## Ca10AcNb5O24 in P1
ML-DFT-r2SCAN results
average electron effective mass: 3.3 m₀

## triclinic Ba3Sr3Bi4Se4S8 in No. 2
ML-r2SCAN+rVV10 results
average electron effective mass: 0.37 m₀

## monoclinic Cs3CePu2S6 in No. 12
ML-r2SCAN+rVV10 results
average electron effective mass: 14.4 m₀

## tetragonal Na2AcYTi2O8 in No. 129
ML-DFT-r2SCAN results
average electron effective mass: 0.76 m₀

## rhombohedral Mg2MnPdO6 in No. 146
ML-r2SCAN+U results
average electron effective mass: 1.64 m₀

## triclinic Ac4V5Si4O22 in No. 2
ML-r2SCAN+U results
average electron effective mass: 3.9 m₀

## orthorhombic NaAgAl2F8 in No. 38
ML-DFT-r2SCAN results
average electron effective mass: 0.65 m₀

## C6H5N2Cl in P-1
ML-r2SCAN+rVV10 results
average electron effective mass: 4.8 m₀

## triclinic Ca2MnMgS5 in No. 1
ML-DFT-r2SCAN results
average electron effective mass: 1.08 m₀

## tetragonal Cs2CuF5 in No. 123
ML-DFT-r2SCAN results
average electron effective mass: 4.1 m₀

## C6H12O8·H2O in P-1
ML-r2SCAN+rVV10 results
average electron effective mass: 7.1 m₀

## hexagonal YBiS2O4 in No. 187
ML-DFT-r2SCAN results
average electron effective mass: 0.44 m₀

## RbBa(NH2)3 in C2/c
ML-DFT-r2SCAN results
average electron effective mass: 0.48 m₀

## orthorhombic SbH7C4IN2 in No. 64
ML-r2SCAN+rVV10 results
average electron effective mass: 2.09 m₀

## monoclinic DyVS4 in No. 4
ML-r2SCAN+U results
average electron effective mass: 3.0 m₀

## tetragonal Li2Zn3S4 in No. 111
ML-r2SCAN+rVV10 results
average electron effective mass: 0.262 m₀

## orthorhombic ScF3 (scandium trifluoride) in No. 59
ML-DFT-r2SCAN results
average electron effective mass: 2.9 m₀

## LiTa3O8 in Pmma
ML-DFT-r2SCAN results
average electron effective mass: 0.84 m₀

## triclinic AgIn(TeO4)2 in No. 2
ML-DFT-r2SCAN results
average electron effective mass: 0.32 m₀

## monoclinic KTa3O9 in No. 12
ML-r2SCAN+U results
average electron effective mass: 1.12 m₀

## Ce2Ag2TeSe3 in Cm
ML-r2SCAN+rVV10 results
average electron effective mass: 8.8 m₀

## monoclinic Cs2Rb2Sb2O5 in No. 8
ML-r2SCAN+rVV10 results
average electron effective mass: 1.53 m₀

## rhombohedral Dy3CrO6 in No. 148
ML-DFT-r2SCAN results
average electron effective mass: 4.2 m₀

## monoclinic Rb4I2BrCl in No. 10
ML-r2SCAN+rVV10 results
average electron effective mass: 0.39 m₀